Task: estimate the ML-r²SCAN+rVV10 result for the (001) surface of CsLa2AgO4 (space group Cmcm).
Answer: surface energy 0.8 J/m2

Q: What does ML-r²SCAN give for a (001)-oriented surface of Mg3Cu4 (space group I4/mmm)?
A: The surface energy is 1.0 J/m2.

Q: What does ML-r²SCAN+rVV10 give for a (310)-oriented surface of RuO4 (space group P-43n)?
A: The surface energy is 0.2 J/m2.

Task: estimate the ML-r²SCAN+D4 result for the (011) surface of TeO2 (space group P212121).
Answer: surface energy 0.5 J/m2

Task: estimate the ML-r²SCAN result for a (02-21)-oriented surface of Mg3HfCo8 (space group P3m1).
Answer: surface energy 2.0 J/m2

Task: estimate the ML-r²SCAN result for a (100)-oriented surface of Li2CoSi (space group F-43m).
Answer: surface energy 1.0 J/m2

Q: What does ML-r²SCAN+rVV10 give for a (20-21)-oriented surface of Ru2ZnSn (space group P63/mmc)?
A: The surface energy is 1.7 J/m2.

Q: What does ML-r²SCAN give for a (110)-oriented surface of PaO (space group Fm-3m)?
A: The surface energy is 1.6 J/m2.

Task: estimate the ML-r²SCAN+rVV10 result for a (102)-oriented surface of Li2InAlTe4 (space group I-4).
Answer: surface energy 0.5 J/m2

Task: estimate the ML-r²SCAN result for a (111)-oriented surface of SrIr2B2 (space group Fddd).
Answer: surface energy 1.4 J/m2

Q: What does ML-r²SCAN give for a (101)-oriented surface of Cu6AuO8 (space group P2/m)?
A: The surface energy is 0.8 J/m2.

Task: estimate the ML-r²SCAN result for a (113)-oriented surface of MnOsAl4 (space group P4/mmm).
Answer: surface energy 1.8 J/m2